Estimates for ideal, clean interfaces

With estimated r2SCAN+rVV10, we obtain for Mg₂Si(110) with an YAg(111) overlayer (remark: this method failed a lab check: work of separation) a work of separation of 1.92 J/m².

With estimated r2SCAN+rVV10, we obtain for Fm-3m Ca(100) on Fm-3m Ir(100) a work of separation of 3.59 J/m².

Calculations on Y₂C(0001) with an YPd₃(111) overlayer with estimated r2SCAN+rVV10 yield a work of separation of 2.92 J/m².

With estimated r2SCAN+rVV10, we obtain for Fe(110) with a Pd₁₆S₇(110) overlayer a work of separation of 3.42 J/m².